Within ML-DFT-r2SCAN, the (010) surface of Li7In2 [Cmmm] is found to have a surface energy per unit area of 0.58 J m⁻².

Within ML-DFT-r2SCAN, BaZn4(PO4)3F [P63] is found to have an isotopically pure average lattice thermal conductivity at room temperature (r2SCAN, BTE) of 1.28 W/m-K.